Estimated by a model fitted to DFT

formula; space group; case; method; remark; result
In2O3; Ia-3; Pt interstitial migration, bixbyite, neutral charge state; surrogate DFT-r2SCAN; -; migration barrier 1.39 eV
2H-WS2; P63/mmc; complex of substitutional Hf on the W site and substitutional Sn on the W site; estimated DFT-HSE06; shallow levels aren't counted; transition level above valence band (-1/-2) 0.51 eV